Properties predicted by machine learning for possibly hypothetical materials.

With ML-GW (G₀W₀@HSE06), we obtain for LiGeTeS (R3m) a predicted band-gap energy of 0.94 eV.
Calculations on Rb4MgF6 (R-3c) with ML-DFT-HSE06 yield a predicted band-gap energy of 7.89 eV.
Calculations on LiTmSe2 (C2/m) with ML-DFT-HSE06 (remark: 4f levels left out) yield a predicted band-gap energy of 2.43 eV.
With ML-DFT-HSE06, we obtain for CaLaAuSe3 (Cmcm) a predicted band-gap energy of 2.01 eV.
Calculations on AgSb5 (Cmmm) with ML-DFT-HSE06 yield a predicted band-gap energy of 0.00 eV.
With ML-DFT-HSE06, we obtain for TlAsSe3 (R3m) a predicted band-gap energy of 0.32 eV.
Calculations on LiInHgZnS4 (I-4) with ML-DFT-HSE06 yield a predicted band-gap energy of 2.40 eV.
Calculations on La11InIrPt2N5 (C2) with ML-DFT-HSE06 yield a predicted band-gap energy of 0.00 eV.
Calculations on GaGeSe (R-3m) with ML-DFT-HSE06 yield a predicted band-gap energy of 0.99 eV.
Calculations on Cs4Rb2SbAs (P-6m2) with ML-DFT-HSE06 yield a predicted band-gap energy of 0.52 eV.
With ML-DFT-HSE06, we obtain for Na3Ba2CaBiSb2 (Amm2) a predicted band-gap energy of 1.32 eV.
With ML-DFT-HSE06, we obtain for KLi3Mg2Sn2Se8 (P-3m1) a predicted band-gap energy of 1.32 eV.
Calculations on K3BAs2 (P42/mnm) with ML-DFT-HSE06 yield a predicted band-gap energy of 2.14 eV.
Calculations on ZnSnTeO6 (P-31c) with ML-DFT-HSE06 yield a predicted band-gap energy of 3.20 eV.
With ML-DFT-HSE06, we obtain for TlBaAsS4 (P21/m) a predicted band-gap energy of 2.54 eV.
Calculations on AlAgF3 (P21/c) with ML-DFT-HSE06 yield a predicted band-gap energy of 2.74 eV.
Calculations on In3Hf2Br9 (P63/mmc) with ML-DFT-HSE06 yield a predicted band-gap energy of 1.92 eV.
With ML-DFT-HSE06, we obtain for BaZnSi2O6 (C2/c) a predicted band-gap energy of 5.90 eV.
With ML-DFT-HSE06, we obtain for C14H6S4 (C2/c) a predicted band-gap energy of 2.78 eV.
With ML-DFT-HSE06, we obtain for Cd4B2S6O25 (P-3) a predicted band-gap energy of 6.04 eV.
Calculations on Fr2Tl6Sn3GeCl24 (C2/m) with ML-DFT-HSE06 yield a predicted band-gap energy of 3.16 eV.
Calculations on Rb2Ag2AsWNO10 (P-1) with an ML model of an optimally tuned hybrid with spin-orbit coupling yield a predicted band-gap energy of 5.06 eV.
With ML-DFT-HSE06, we obtain for FrKTl2Br4 (P2/m) a predicted band-gap energy of 3.91 eV.
Calculations on barium metavanadate (Pbam) with ML-HSEsol yield a predicted band-gap energy of 3.60 eV.
With ML-QSGW, we obtain for CoPTe (P213) a predicted band-gap energy of 1.20 eV.
Calculations on Ir2VO7 (Pnma) with ML-HSE06+D3 yield a predicted band-gap energy of 0.04 eV.
With ML-DFT-HSE06, we obtain for RuCr2Se4 (P4/mcc) a predicted band-gap energy of 0.00 eV.
Calculations on In3Al2Bi (P21/m) with ML-DFT-HSE06 yield a predicted band-gap energy of 0.00 eV.
Calculations on RbMg2P3O10 (Pbcn) with ML-DD-r²SCANH with spin-orbit coupling yield a predicted band-gap energy of 9.89 eV.
With ML-DFT-HSE06, we obtain for Ga4As4H4BrCl3 (Pm) a predicted band-gap energy of 1.85 eV.
With ML-DFT-HSE06, we obtain for RaGe4O9 (Pna21) a predicted band-gap energy of 5.02 eV.
With ML-DD-RSH-CAM with spin-orbit coupling, we obtain for LiHgZnBeAlTe5 (C2) a predicted band-gap energy of 2.39 eV.